Neural-network predictions for real and hypothetical materials (not simulated directly):

When MgPbBr6 (C2/m) is calculated with ML-HSE06, the estimated band gap is 1.46 eV.